Machine-learning estimates, not calculations

| Formula | Space group | System | Method | Remark | Charge-state transition level (0/-) referenced to the VBM [eV] |
|---|---|---|---|---|---|
| 4H-SiC | P63mc | Mn on C's site next to a vacancy of C | surrogate HSE | shallow levels aren't counted | 2.02 |